- a-Mg–Si–Ti–O–N (27.4 at.% Mg, 15.1 at.% Si, 3.2 at.% Ti, 34.7 at.% O and 19.5 at.% N): an ML model of a learned potential mass density ρm 2.94 g cm⁻³